Crystal  Symmetry  Method  Estimated bandgap [eV]
orthorhombic La2TaCo2  #71  ML-revTPSS  0.00
monoclinic Sc3Pd4Ga7  #12  ML-r2SCAN meta-GGA  0.00